Estimates for ideal, clean interfaces

Within surrogate r2SCAN+rVV10, tetragonal ruthenium dioxide (101)/hexagonal beryllium(0001) is found to have a work of separation of 4.22 J/m².
Within surrogate r2SCAN+rVV10, Fm-3m Rb2PtCl6(111) on R-3m Sr2NI(0001) is found to have a work of separation of 0.15 J/m².
Within surrogate r2SCAN+rVV10, tetragonal tantalum arsenide (001)/cubic rubidium hexachlorostannate (100) (remark: this method failed a lab check: work of separation) is found to have a work of separation of 0.06 J/m².
Within surrogate r2SCAN+rVV10, cubic tantalum(110)/cubic ZrRh$_{3}$(111) is found to have a work of separation of 5.22 J/m².
I4/mcm CoSn2(100) on R-3c Ni3C(01-12) was studied in surrogate r2SCAN+rVV10, where its work of separation equals 3.08 J/m².
P3121 IrGe4(0001) on P21/c SrBiO3(011) was studied in surrogate r2SCAN+rVV10 (remark: this method failed a lab check: work of separation), where its work of separation equals 1.58 J/m².
Within surrogate r2SCAN+rVV10, platinum(001) deposited on tungsten monoboride (110) (α-MoB structure) (remark: this method has passed no lab check, and failed one on pairs that react) is found to have a work of separation of 4.39 J/m².
Pm-3m Ni3Si(111) on P42/mnm SnO2(101) was studied in surrogate r2SCAN+rVV10 (remark: this method failed a lab check: work of separation), where its work of separation equals 2.06 J/m².
cubic cesium(100)/cubic SrMg(100) was studied in surrogate r2SCAN+rVV10, where its work of separation equals 0.51 J/m².
Within surrogate r2SCAN+rVV10, zinc(0001) deposited on molybdenum dioxide ($\bar{1}$01) (tugarinovite structure) (remark: this method has passed no lab check, and failed one on pairs that react) is found to have a work of separation of 0.77 J/m².
Within surrogate r2SCAN+rVV10, Pm-3m LaZn(110) on P4/mmm FePd(101) is found to have a work of separation of 2.82 J/m².
Within surrogate r2SCAN+rVV10, cubic FeNi$_{3}$(100)/orthorhombic silver metasilicate (001) (remark: this method failed a lab check: work of separation) is found to have a work of separation of 1.9 J/m².
orthorhombic nickel germanide (001)/tetragonal zirconium monosulfide (001) was studied in surrogate r2SCAN+rVV10, where its work of separation equals 0.95 J/m².
Within surrogate r2SCAN+rVV10, rhombohedral bismuth selenide (0001)/monoclinic SrGa$_{4}$O$_{7}$(110) is found to have a work of separation of 0.39 J/m².
hexagonal magnesium(0001)/trigonal erbium oxyselenide (0001) was studied in surrogate r2SCAN+rVV10 (remark: this method failed a lab check: work of separation), where its work of separation equals 1.04 J/m².
Within surrogate r2SCAN+rVV10, Fm-3m Ir2P(110) on I4/mmm NbPd3(112) is found to have a work of separation of 3.93 J/m².